Estimates, from a fitted model

For each compound: ML-estimated forbidden gap [eV]; ML-estimated Debye temperature [K]; ML-estimated bulk modulus B [gigapascals]; ML-estimated thermal conductivity [W m⁻¹ K⁻¹]; ML-estimated coefficient of thermal expansion [10⁻⁶/K]
AgSnKO3: 2.60 280 69 1.95 15
Cu4LiAs3O12: 2.86 390 65 2.91 10
EuGa2BiO6: 2.71 370 121 2.88 7.6
In2Bi3Se7I0.9Br0.1: 1.23 160 33.2 0.485 16
InP0.82As0.18: 1.19 290 66 16.1 4.9
PbSe0.08S0.92: 0.46 190 53 1.42 21
CuCS0.9O0.1N: 3.75 250 35.7 2.21 15
Bi2Ba3Se4F4: 1.50 210 42.4 1.00 18
LiTi1.2H5C2.8O2: 3.28 430 25.8 2.40 19
Gd2In0.8Sc0.2SbO7: 4.63 450 178 1.74 8
CoBr1.4Cl0.6: 3.62 150 17.0 2.02 23
LaS0.6Te0.4O: 1.85 290 76 2.28 13
CsCuSe4: 1.27 150 17.2 0.73 26
Rb4SrGePtS6: 2.17 190 25.3 0.60 25
Rb0.98K0.02VO3: 3.03 260 27.4 1.69 26
Cmc21 Li2GeS3: 3.28 340 37.8 4.02 12
ordered SmTm3Te0.5S5.5: 1.96 260 74 1.24 10
Ba2SiO2Se2 (P21/m, No. 11): 3.67 230 44.0 1.33 16
MgFe3.8Y0.2CoO8: 1.76 560 175 5.9 9
MgErCsTe3: 2.12 150 20.2 0.81 22
ReTe1.8Pt0.2Cl12: 1.68 140 12.6 0.87 30
Si0.99Ge0.01O2: 8.63 580 40.4 5.7 12
BaLa2MnFeO7: 1.56 380 128 2.39 11
CuBaSeO: 1.10 230 53 1.60 16
Li2CuPSe4: 1.98 230 42.7 1.61 14
NaEu3Cl2O4: 2.84 300 74 3.49 15
Mg3Sb1.61Bi0.39: 0.42 210 41.3 1.32 21
NaNiB5O9: 3.96 600 78 3.83 15
Rb2P2Pt: 0.97 170 25.0 1.24 28
In2Zn3Li6Ge3S15: 3.23 310 43.3 2.35 10
YGaS3: 2.87 300 55 2.02 10
W3B2O10: 1.21 480 158 9.1 6.1